Machine-learning estimates for materials that may not exist:

At the ML-r2SCAN level, Y2ZnGe3 (space group Pnma) shows a G of 49 GPa.